Machine-learning estimates, not calculations

{"formula": "beta-Ga2O3", "case": "Na on Ga's site next to Zn on Ga's site", "xc": "ML-estimated HSE06", "remark": "shallow levels aren't counted", "+1/0 level, VBM-referenced [eV]": 0.85}
{"formula": "SiO2", "case": "diffusing C interstitials in the -2 charge state, α-quartz", "xc": "ML-estimated r2SCAN", "rate-limiting migration barrier [eV]": 2.04}
{"formula": "4H-SiC", "case": "Si_C substitutional defect as a nearest neighbour of a vacancy left by a missing C atom", "xc": "surrogate HSE06", "binding energy for Si_C(0) + v_C(+2) → Si_C–v_C(+2) [eV]": 0.81}
{"formula": "bulk 2H-MoS2", "case": "zinc atom occupying a molybdenum site paired with a missing sulfur atom", "xc": "ML-predicted HSE06", "defect-pair binding energy for Zn_Mo(0) + v_S(0) → Zn_Mo–v_S(0) [eV]": 1.44}
{"formula": "monoclinic HfO2", "sg": "P21/c", "case": "Cd-on-Hf substitution next to C substituting for O", "xc": "ML-HSE06", "remark": "shallow levels aren't counted", "E_C − ε(+2/+1) [eV]": 2.33}
{"formula": "β-Si3N4", "case": "complex of a C_N substitution and an extra, interstitial carbon atom", "xc": "ML-HSE06", "association energy for C_N(0) + C_i(+1) → C_N–C_i(+1) [eV]": 3.08}
{"formula": "Si", "case": "0 state of Zr interstitial, diamond-cubic", "xc": "ML-estimated HSE06", "migration energy [eV]": 2.21}
{"formula": "MgO", "sg": "Fm-3m", "case": "complex of scandium at a magnesium site and a C_i interstitial", "xc": "ML-estimated HSE06", "remark": "shallow levels aren't counted", "transition level above valence band (+1/0) [eV]": 3.95}